# Machine-learning estimates (not simulated directly)

[ML-r2SCAN+rVV10 with HSE06 band edges] cubic GaP(110)/rhombohedral BaSnF₆(112̄0) heterojunction: ΔE_v (GaP relative to BaSnF₆) = 5.90 eV
[ML-r2SCAN with HSE06 band edges] PdSn₄/β-Ga₂O₃(100) Schottky junction (remark: this method failed a lab check): electron injection barrier = 0.66 eV
[ML-r2SCANh] orthorhombic Na₂Eu(CO₃)F₃ (space group Pbca, no. 61): ε_inf = 2.41
[ML-r2SCAN+rVV10] Ta3SbSe6 (space group P6322): bulk elastic modulus = 67 GPa
[ML-hybrid DFT (HSE06)] orthorhombic Zn₂FeO₃ (space group Cmc2₁, no. 36): formation energy from the elements = -1.52 eV/atom
[ML-r2SCAN, quasi-harmonic to first order] monoclinic La₅O₂NS₄ (space group C2/m, no. 12): α_V/3 at 300 K (r2SCAN) = 9.9 ppm/K
[ML-r2SCAN+rVV10] gallium indium zinc aluminum oxide glass (Ga₀.₆₃In₀.₂Zn₀.₀₉Al₀.₀₈O₁.₄₅₅) (remark: a learned potential made the glass): material density = 5.47 g/cm^3
[ML-r2SCAN+rVV10] Ca7CuZr2O12 (space group C2): bulk elastic modulus = 118 GPa
[ML-r2SCAN+rVV10] Nb-H-C glass (33 at.% H and 14 at.% C, balance Nb, mass density 2.089 g cm⁻³) (remark: a learned potential made the glass): per-atom formation energy = -0.12 eV/atom
[ML-hybrid DFT (HSE06)] orthorhombic BaCa₂(CO₃)₂F₂ (space group Cmcm, no. 63), S_F center (remark: further charges may be stable): (0/-1) level relative to the valence band maximum = 3.05 eV
[ML-r2SCAN, quasi-harmonic to first order] trigonal BaSr₂Ce₃Te₉ (space group P3m1, no. 156): α_V/3 at 300 K (r2SCAN) = 13.3 ppm/K
[ML-r2SCAN with HSE06 band edges] ScB₁₂/AlGaN₂(101̄0) Schottky junction (remark: this method failed a lab check): electron injection barrier = 1.59 eV